Machine-learning estimates for known or invented materials (not calculations):

formula	space group	functional	α (VB spin splitting) [eV Å]
La2 O5 Se2 Ti2	I4/mmm	ML-r2SCAN + spin-orbit coupling	0.000
Gd1 Lu3 O12 Sc4	Cm	ML-r2SCAN + spin-orbit coupling	0.089
Al1 F12 Fr4 Sc1 Tl2	I-42d	ML-r2SCAN + spin-orbit coupling	0.088
La2 O4 Pt1	P3	ML-r2SCAN + spin-orbit coupling	0.172
Cs2SnCl4	P4/mmm	ML-r2SCAN + spin-orbit coupling	0.000
Ag2 Hg1 Se4 Si1	P1	ML-r2SCAN + spin-orbit coupling	0.372
Sc1 Sn1 Te4 Y1	P-3m1	ML-r2SCAN + spin-orbit coupling	0.000
C6H10Cu4I4N8F2	P-1	ML-r2SCAN + spin-orbit coupling	0.000
Br8 Na3 Tl5	C2/m	ML-r2SCAN + spin-orbit coupling	0.000
Cd1 Cr3 S4	Pmn2_1	ML-r2SCAN + spin-orbit coupling	0.078
Tb2S3	P-1	ML-r2SCAN + spin-orbit coupling	0.000
Cs2NpO4	I4/mmm	ML-r2SCAN + spin-orbit coupling	0.000
Au1 Cd1 Na1 S2	P2/c	ML-r2SCAN + spin-orbit coupling	0.000
B6 Mg4 O12 S1	I-43m	ML-r2SCAN + spin-orbit coupling	0.001
Cd2 Na1 S4 Y1	Pnnm	ML-r2SCAN + spin-orbit coupling	0.000
Hf1 Ra2 S2 Se2	I4/mmm	ML-r2SCAN + spin-orbit coupling	0.000
Ca1 Hg1 Na3 Nb1 Se6	C2/m	ML-r2SCAN + spin-orbit coupling	0.000
Ca2 Cs2 O6 U1	C2/m	ML-r2SCAN + spin-orbit coupling	0.000
Ba3SbN	P63/mmc	ML-r2SCAN + spin-orbit coupling	0.000
Ca2 Cr2 O6 Zn1	C2/m	ML-r2SCAN + spin-orbit coupling	0.000
YAlSe3	Cmcm	ML-r2SCAN + spin-orbit coupling	0.000
Al1 Cs1 O4 Pt1	Pc	ML-r2SCAN + spin-orbit coupling	0.236
Br6 F7 Pt1 Pu3	Cm	ML-r2SCAN + spin-orbit coupling	0.163
lead metasilicate	P-31m	ML-r2SCAN + spin-orbit coupling	0.000